Machine-learning estimates, not calculations

Calculations on tetragonal TiSb2(101) with a cubic Rh2P(111) overlayer with ML-r2SCAN+rVV10 yield a separation work of 2.26 J m-2.
Calculations on tetragonal CsAgO(110) with a monoclinic Bi2In4S9(100) overlayer with ML-r2SCAN+rVV10 yield a separation work of 0.38 J m-2.
Calculations on cubic GaAs(100) with an orthorhombic RuGa2(001) overlayer with ML-r2SCAN+rVV10 yield a separation work of 1.8 J m-2.
Calculations on trigonal Hf2N2S(01-11) with a rhombohedral Bi4Te3(10-11) overlayer with ML-r2SCAN+rVV10 yield a separation work of 0.46 J m-2.